Estimated by a model fitted to DFT

Crystal; Space group; Case; Functional; Result
wurtzite AlN; -; nearest-neighbor pair of an extra, interstitial Cl atom and a Hf atom occupying an Al site; estimated HSE06; pair binding energy at total charge +2 -0.21 eV
monoclinic ZrO2; P21/c; substitutional calcium on the zirconium sublattice next to a tellurium atom occupying an oxygen site; ML-estimated HSE06; Fermi-level-dependent binding energy at mid-gap 0.53 eV
germanium; -; interstitial Li next to interstitial Li; ML-estimated HSE06; equilibrium binding energy at the conduction band's bottom 0 eV
α-quartz SiO2; -; C on O's site next to P on O's site; ML-predicted HSE06; binding energy (positive if they attract) (C_O(0) + P_O(+1) → C_O–P_O(+1)) 3.65 eV